# Properties predicted by machine learning (not simulated directly)

Compound  Symmetry  Case  Method  Remark  Result
olivine-type ZnNa2Cl4  -  -  ML-DFT-HSE06  -  electronic contribution to the dielectric constant 2.44
interface between Pt (001) and ruthenium diboride-type RuB2 (110)  -  -  ML-r2SCAN+rVV10  this method failed a lab check  reversible work per unit area to separate the interface into two free surfaces 4.54 J m-2
Zr19.2Y10.5Hf6.5O56.7N7 glass  -  -  ML-DFT-r2SCAN  a learned potential made the glass  static relative permittivity εr 22.8
SrBi3Fe3TiO12  R3  -  ML-HSE06, on the structure from r2SCAN+U  -  electronic contribution to the dielectric constant 5.82
TiYC2  P6_3/mmc, hexagonal  -  ML-DFT-r2SCAN  -  modulus of rigidity 115 GPa
Hf2ZrN4  P-3m1, trigonal  -  ML-DFT-r2SCAN  -  average linear thermal expansion coefficient at 300 K 9.0 ppm/°C
MoCs2O4  C2/m, monoclinic  Co_Mo  ML-r2SCAN with HSE06 band edges  further charges may be stable  (+/0) charge transition level above the VBM 1.57 eV
Sc12Sb3PO28  C2/m, monoclinic  -  ML-DFT-r2SCAN  -  ε∞ (r2SCAN) 4.28